Estimates, from a fitted model

One useful number: monoclinic K2CeNb2O8 (P21/c, #14) has an ML-estimated bulk modulus of 77 GPa.

One useful number: In3LuCa9As9P has an ML-estimated melting temperature of 1600 K.

One useful number: MgH2SeO5 has an ML-estimated index of refraction of 1.64.

One useful number: FeHf2C has an ML-estimated Poisson's ratio of 0.25.